- 1L tin selenide supported on 1T-TaSe$_{2}$: ML-r²SCAN+rVV10 unrelaxed work of separation 0.39 J/m²
- 1L tin disulfide supported on rhodium (100): ML-r²SCAN+rVV10 unrelaxed work of separation 5.81 J/m²
- 1L MoSi$_{2}$N$_{4}$ supported on cobalt (0001): ML-r²SCAN+rVV10 unrelaxed work of separation 0.46 J/m²
- 1L tin monoxide supported on gold (110): ML-r²SCAN+rVV10 unrelaxed work of separation 1.25 J/m²
- 1L α-In$_{2}$Se$_{3}$ (tetrahedral indium down) supported on hafnium (0001): ML-r²SCAN+rVV10 unrelaxed work of separation 5.55 J/m²
- monolayer arsenene on HfN(100): ML-r²SCAN+rVV10 unrelaxed work of separation 1.71 J/m²
- 1L zirconium nitride chloride supported on rhodium ditelluride: ML-r²SCAN+rVV10 unrelaxed work of separation 0.22 J/m²
- 1L WSSe (S side down) supported on HfSiS: ML-r²SCAN+rVV10 unrelaxed work of separation 0.29 J/m²